Estimated by a model fitted to DFT

{"formula": "P63/mmc Hf(0001) on P63/mmc PtSb(10-10)", "xc": "ML-r2SCAN+rVV10", "work of separation (WoS) [J/m^2]": 3.3}
{"formula": "YTaO4(−111)/Bi(0001) interface", "xc": "ML-r2SCAN+rVV10", "remark": "this method failed a lab check: a work of adhesion's change between two substrates", "interfacial cleavage energy [J/m^2]": 0.3}
{"formula": "TiSi2(001) (Fddd) on a TiSe2(0001) (P-3m1) substrate", "xc": "ML-r2SCAN+rVV10", "work of separation (WoS) [J/m^2]": 1}
{"formula": "Pm-3m BaMoO3(110) on F-43m CdS(110)", "xc": "ML-r2SCAN+rVV10", "remark": "this method failed a lab check: work of separation", "work of separation (WoS) [J/m^2]": 1.3}
{"formula": "MoO2(010) (P21/c) on a SrIn2P2(0001) (P63/mmc) substrate", "xc": "ML-r2SCAN+rVV10", "remark": "this method failed a lab check: work of separation", "work of separation (WoS) [J/m^2]": 1.5}
{"formula": "Im-3m Fe(100) on Fm-3m Cu(110)", "xc": "ML-r2SCAN+rVV10", "work of separation (WoS) [J/m^2]": 3.3}
{"formula": "AlInP2(100) (P-4m2) [zincblende (110)] on a GeTe(100) (Fm-3m) substrate", "xc": "ML-r2SCAN+rVV10", "work of separation (WoS) [J/m^2]": 0.7}
{"formula": "Al(100) (Fm-3m) on a Hf3Ge2(111) (P4/mbm) substrate", "xc": "ML-r2SCAN+rVV10", "work of separation (WoS) [J/m^2]": 3.1}
{"formula": "LiPb(10-11) (R-3m) on a Ta2B(001) (I4/mcm) substrate", "xc": "ML-r2SCAN+rVV10", "work of separation (WoS) [J/m^2]": 2.3}
{"formula": "CoSi2(111) (Fm-3m) on an AgTcO4(112) (I41/a) substrate", "xc": "ML-r2SCAN+rVV10", "remark": "this method failed a lab check: work of separation", "work of separation (WoS) [J/m^2]": 2}
{"formula": "4H-structured SiC(10−10)/AgMg(110) interface", "xc": "ML-r2SCAN+rVV10", "remark": "this method failed its lab check", "interfacial cleavage energy [J/m^2]": 2.3}
{"formula": "PaAs2(001) (P4/nmm) on a TaO2(100) (P42/mnm) substrate", "xc": "ML-r2SCAN+rVV10", "work of separation (WoS) [J/m^2]": 1.6}
{"formula": "CoGa3(111) (P42/mnm) on a TiRu(111) (Pm-3m) substrate", "xc": "ML-r2SCAN+rVV10", "work of separation (WoS) [J/m^2]": 4.4}
{"formula": "TmAu(110) (Pm-3m) on a HfH2(101) (I4/mmm) substrate", "xc": "ML-r2SCAN+rVV10", "work of separation (WoS) [J/m^2]": 2}
{"formula": "P21/m HfTe3(001) on Fm-3m La(111)", "xc": "ML-r2SCAN+rVV10", "work of separation (WoS) [J/m^2]": 2.1}
{"formula": "Fm-3m BaSe(100) on P-4m2 HgCdTe2(100) [zincblende (110)]", "xc": "ML-r2SCAN+rVV10", "work of separation (WoS) [J/m^2]": 0.3}
{"formula": "P63mc ZnO(10-10) on Fdd2 PtF4(010)", "xc": "ML-r2SCAN+rVV10", "work of separation (WoS) [J/m^2]": 0.9}
{"formula": "I4/mmm Gd2BiO2(001) on Pa-3 PtP2(100)", "xc": "ML-r2SCAN+rVV10", "remark": "this method failed a lab check: work of separation", "work of separation (WoS) [J/m^2]": 2.8}
{"formula": "ZrSi(010) (Cmcm) on a Ta(110) (Im-3m) substrate", "xc": "ML-r2SCAN+rVV10", "work of separation (WoS) [J/m^2]": 4.7}
{"formula": "Y5Si3(0001) (P63/mcm) on a Bi3Se4(0001) (R-3m) substrate", "xc": "ML-r2SCAN+rVV10", "work of separation (WoS) [J/m^2]": 3}
{"formula": "V(100) (Im-3m) on a WP2(010) (Cmc21) substrate", "xc": "ML-r2SCAN+rVV10", "work of separation (WoS) [J/m^2]": 4.4}
{"formula": "Pnma ZrPtGe(001) on P41212 TeO2(110)", "xc": "ML-r2SCAN+rVV10", "remark": "this method failed a lab check: work of separation", "work of separation (WoS) [J/m^2]": 2.1}
{"formula": "RbSmS2(10-14) (R-3m) on a PbS(110) (Fm-3m) substrate", "xc": "ML-r2SCAN+rVV10", "work of separation (WoS) [J/m^2]": 0.5}
{"formula": "CuInO2(11-20) (R-3m) on a SrTiO3(110) (Pm-3m) substrate", "xc": "ML-r2SCAN+rVV10", "work of separation (WoS) [J/m^2]": 1.1}
{"formula": "Cu2SnTe3(101) (Imm2) on a Ti5Si3(0001) (P63/mcm) substrate", "xc": "ML-r2SCAN+rVV10", "work of separation (WoS) [J/m^2]": 2.5}
{"formula": "I4/mcm Cr5B3(112) on P-3m1 Tm2O2S(0001)", "xc": "ML-r2SCAN+rVV10", "remark": "this method failed a lab check: work of separation", "work of separation (WoS) [J/m^2]": 2.6}
{"formula": "V2AlC(10-10) (P63/mmc) on a GaO2H(100) (Pnma) substrate", "xc": "ML-r2SCAN+rVV10", "remark": "this method failed a lab check: work of separation", "work of separation (WoS) [J/m^2]": 1}
{"formula": "BaF2(110)/Ca(111) interface", "xc": "ML-r2SCAN+rVV10", "remark": "this method failed a lab check: a work of adhesion's change between two substrates", "interfacial cleavage energy [J/m^2]": 0.6}
{"formula": "Na(110) (Im-3m) on a SnO(001) (P4/nmm) substrate", "xc": "ML-r2SCAN+rVV10", "remark": "this method failed a lab check: work of separation", "work of separation (WoS) [J/m^2]": 0.3}
{"formula": "BeAl2O4(100)/Na(110) interface", "xc": "ML-r2SCAN+rVV10", "remark": "this method failed a lab check: a work of adhesion's change between two substrates", "interfacial cleavage energy [J/m^2]": 1.2}
{"formula": "PaAs(100) (Fm-3m) on a VN(100) (Fm-3m) substrate", "xc": "ML-r2SCAN+rVV10", "work of separation (WoS) [J/m^2]": 1.8}
{"formula": "I41/amd YPO4(100) on Fm-3m Rb2PtCl6(111)", "xc": "ML-r2SCAN+rVV10", "work of separation (WoS) [J/m^2]": 0.5}